A fitted model's guesses for known or invented materials (not simulated directly).

Calculations on Y3SiSbPd10 (No. 189) with ML-DFT-r2SCAN yield an energy of formation of -0.86 eV per atom.

With ML-DFT-r2SCAN, we obtain for Hf6NbRe2 (I4/mmm) an energy of formation of -0.14 eV per atom.